Estimates from a network trained on simulations for known or invented materials (not first-principles results).

[ML-r²SCAN+rVV10] Y8NTe3S3 [No. 166]: estimated band gap = 0.00 eV